formula; symmetry; case; functional; result
LiMoN2; R3m; (01-18) facet; an ML model of the study of adsorption in HSE06 (starting from r²SCAN's structures); HSE06 ΔE_ads(O) 0.24 eV
Ti5Al2C3 MAX phase; -; (0001) facet; ML-RPBE; energy of nitrogen adsorption with the revised Perdew–Burke–Ernzerhof (RPBE) functional -2.49 eV